# ML estimates for known or invented materials

With ML-r2SCAN, we obtain for Zr4Ti8V15Cr3 (P4/mmm) a bulk modulus B0 of 105 GPa.

With ML-r2SCAN+rVV10, we obtain for Ag(111) on NbB(111) (CrB structure) (remark: this method failed a lab check) a W_sep of 2.50 J/m².

With ML-r2SCAN+U, we obtain for Ca₅V₂O₁₀ (P2₁/c) (remark: without LO-TO splitting) a maximum zone-center phonon frequency (no LO-TO splitting) of 916 cm^-1.

Calculations on Zr₆NiSb₂ (P6̄2m) with ML-r2SCAN yield a plasma frequency of 3.19 eV.